Estimated by a model fitted to DFT

P63/mmc Ti3Al(0001) on Pnna BiTaO4(010) by ML-predicted r²SCAN+rVV10 (remark: this method failed a lab check: work of separation) → work of separation 2.05 J/m²
YGa2 (11-20) [P6/mmm]/YH2 (111) [Fm-3m] interface by ML-predicted r²SCAN+rVV10 → work of separation 1.7 J/m²
SnWO4 (010) [Pnna]/YTaO4 (001) [P2/c] interface by ML-predicted r²SCAN+rVV10 → work of separation 0.56 J/m²
Ti5Si3 (10-10) [P6_3/mcm]/Th (110) [Fm-3m] interface by ML-predicted r²SCAN+rVV10 → work of separation 2.85 J/m²
W (100) [Im-3m]/NbAs (001) [I4_1md] interface by ML-predicted r²SCAN+rVV10 → work of separation 5 J/m²
Ru (0001) [P6_3/mmc]/BaNiO3 (10-10) [P6_3/mmc] interface by ML-predicted r²SCAN+rVV10 (remark: this method failed a lab check: work of separation) → work of separation 1.41 J/m²
ZrSiSe (001) [P4/nmm]/ScB12 (100) [Fm-3m] interface by ML-predicted r²SCAN+rVV10 → work of separation 0.88 J/m²
ScPtSb (110) [F-43m]/SnSe (100) [Pnma] interface by ML-predicted r²SCAN+rVV10 → work of separation 0.97 J/m²
Cu3Al (021) [Pmmn]/KSmS2 (0001) [R-3m] interface by ML-predicted r²SCAN+rVV10 (remark: this method failed a lab check: work of separation) → work of separation 0.36 J/m²
La4O4Se3 (100) [Amm2]/MgCN2 (11-20) [R-3m] interface by ML-predicted r²SCAN+rVV10 → work of separation 0.47 J/m²
P63/mmc MoTe2(0001) on F-43m ScNiSb(110) by ML-predicted r²SCAN+rVV10 → work of separation 0.69 J/m²
Na (110) [Im-3m]/ScAl3 (111) [Pm-3m] interface by ML-predicted r²SCAN+rVV10 → work of separation 0.98 J/m²
HfPdSn (110) [F-43m]/BiAlO3 (11-20) [R3c] interface by ML-predicted r²SCAN+rVV10 → work of separation 2.62 J/m²
Ca(111) on Mo2N(101) (anti-anatase structure) by ML-predicted r²SCAN+rVV10 (remark: this method has passed no lab check, and failed one on pairs that react) → work of separation 2.83 J/m²
W2C (010) [Pbcn]/FeBO3 (0001) [R-3c] interface by ML-predicted r²SCAN+rVV10 (remark: this method failed a lab check: work of separation) → work of separation 2.25 J/m²
Ccce AuSn4(110) on Fm-3m KBr(100) by ML-predicted r²SCAN+rVV10 (remark: this method failed a lab check: work of separation) → work of separation 0.25 J/m²
CoSn (20-21) [P6/mmm]/WC (11-20) [P-6m2] interface by ML-predicted r²SCAN+rVV10 → work of separation 3.41 J/m²
In (110) [I4/mmm]/PbClF (001) [P4/nmm] interface by ML-predicted r²SCAN+rVV10 (remark: this method failed a lab check: work of separation) → work of separation 0.28 J/m²
VRh3 (110) [Pm-3m]/K2PtS2 (011) [Immm] interface by ML-predicted r²SCAN+rVV10 (remark: this method failed a lab check: work of separation) → work of separation 1.31 J/m²
Im-3m Fe(100) on P63/mmc Pt2B(0001) by ML-predicted r²SCAN+rVV10 → work of separation 3.69 J/m²
C2/m TiO(001) on P63/mmc Re(10-10) by ML-predicted r²SCAN+rVV10 → work of separation 3.6 J/m²
Pd3Sn (100) [Pm-3m]/YZn (100) [Pm-3m] interface by ML-predicted r²SCAN+rVV10 → work of separation 3.96 J/m²
TbMg (110) [Pm-3m]/Ca2GeO4 (010) [Pnma] interface by ML-predicted r²SCAN+rVV10 (remark: this method failed a lab check: work of separation) → work of separation 1.25 J/m²
LaTaO4 (001) [P2_1/c]/GeO2 (10-10) [P3_121] interface by ML-predicted r²SCAN+rVV10 → work of separation 1.96 J/m²